These calculated values have been blurred a little, so none is exact.

For interstitial H diffusion in rhombohedral YOF (No. 166, charge state +1), the approximate HSE06 migration energy in the (0 0 1) plane is 0.27 eV.
If approximate HSE06 is used for interstitial In diffusion in fluorite-type CaF2 (No. 225, charge state +1) (remark: r2SCAN's barrier changed by -0.34 eV from the smaller supercell to the larger, so it may not be converged in the cell's size), the resulting ΔEm for 3D migration is about 1.8 eV.
The minimum energy found with respect to the nearest pair for charge +2 and defect–defect distance 4.71 Å obtained with approximate r2SCAN for Bi on Ge's site next to Bi on Ge's site in diamond-cubic Ge (Fd-3m) is about -0.1 eV.
For the highest TS energy among impurity hops for B migration by the vacancy mechanism in La2O3 (P-3m1, hexagonal, on La's site, paired with a vacancy of La, charge -3), the approximate r2SCAN value is about 1.2 eV.
Turning to Si on Hf's site next to interstitial H in HfO2 (Pca21), the approximate PBE0 (-1/+1) CTL above the VBM amounts to 3.8 eV.
For the H_{i}–P_{Si} pair in zircon (ZrSiO4), the approximate HSE06 binding energy (neutral defects, positive means attraction) is 3.14 eV.
For the Ge/Si(111) heterojunction with Cl incorporated interstitially at the interface (areal density 1.95 × 10¹⁴ cm⁻²) (remark: another sort of site lies lower), the ΔE_seg (bulk Si → interface) at the approximate HSE06 level of theory is -0.25 eV.
When Pt3Ga on Si(110) (remark: this method failed its lab check) is treated with approximate r2SCAN with HSE06 band edges, the n-type Schottky barrier is about 0.61 eV.
For diffusion of the Al_{Ta}-V_{Ta} complex in WC-type TaN (No. 187) (remark: 2 of the search's elastic bands or relaxations gave no result, which could hide a lower path), approximate r2SCAN gives the three-dimensional diffusion barrier (upper limit) as about 4.18 eV.
